Surrogate-model predictions.

Ti3Y on amorphous Al2O3 with 7 O/nm² between them; ML-r²SCAN (remark: a learned potential made the glass); unrelaxed work of separation: 2.64 J/m²
glassy Zr0.38Ga0.29Sn0.27In0.06O1.825; ML-r²SCAN+rVV10 (remark: a learned potential made the glass); Young's modulus: 127 GPa